ML-r2SCAN with HSE06 band edges predicts that the Zr_{Er} defect in Fe2ErO4Cl (P4/mmm) (in the growth that favours it most) (remark: further charges may be stable) has a charge-state 0 formation energy (EF at the VB maximum) of 1.18 eV.
ML-DFT (r2SCAN) gives YAgRb2F6 (I4/m) a hole effective mass along the c axis of 4.0 m_0.
ML-r2SCAN+rVV10 gives the (110) face of Be2ZnTe2Se (Cmc21) an estimated E_gap at the surface of 2.49 eV.
ML-DFT (r2SCAN) predicts that ScSn6La (P4/mmm) has a single-crystal elastic constant C11 of 83 GPa.